Values estimated by a neural network for materials that may not exist (not simulated directly)

ML-r2SCAN meta-GGA run on Sr5TaWN7 (I-42d, no. 122) finished: shear modulus = 38.4 GPa
ML-r2SCAN meta-GGA run on La4Al2Ni2Pt6Au9 (Cmmm) finished: shear modulus = 43.8 GPa
ML-r2SCAN meta-GGA run on Hf3Nb3Al2C4 (P31m, no. 157) finished: shear modulus = 134 GPa
ML-r2SCAN meta-GGA run on Zr6Co7Ga16 (Pm-3m, no. 221) finished: shear modulus = 79 GPa